# Output of a DFT surrogate for possibly hypothetical materials (not simulated directly)

crystal & space group & functional & effective mass of electrons [m_0] \\
\hline
Li4SiSbO6 & C2 & ML-r2SCAN+U & 1.6 \\